Values estimated by a neural network

[ML-r2SCAN with HSE06 band edges] monoclinic Ca₅ZnO₆ (space group C2/m, No. 12), gadolinium dopant on a calcium site, growth conditions most conducive to defect formation (remark: further charges may be stable): energy of formation for net charge 0 with the electron chemical potential at the VBM = 1.79 eV
[ML-r2SCAN meta-GGA] orthorhombic La₄Cd₃Sn₂B₃Pd₆ (space group Pmma, No. 51): electronic DOS g(EF) = 0.463 per eV per atom
[ML-r2SCAN meta-GGA] monoclinic LaLi₃P₂S₈ (space group C2/c, No. 15): estimated slope of the minimum direct gap vs. ln(V/V0) = 0.78 eV
[ML-r2SCAN meta-GGA] orthorhombic Ca₂Ti₃Si (space group Pmm2, No. 25): elastic constant C44 = 32.9 GPa
[ML-r2SCAN+rVV10] monoclinic FeV₅Te₁₂ (space group P2₁/m, No. 11): estimated electronic band gap Eg with SOC included = 0.00 eV
[ML-r2SCAN+U] Ba4Mo2TcO12 (space group R-3m): volume = 13.9 Å³/atom
[ML-r2SCAN meta-GGA] BaPd2NiRh4 (space group R-3m): ε2 at 3 eV excluding the intraband (Drude) term = 12.3
[ML-r2SCAN+U] Ba2FeMoRu2S6O6 (space group P312), at 300 K: lattice thermal conductivity at a grain size of 100 nm = 1.63 W/m·K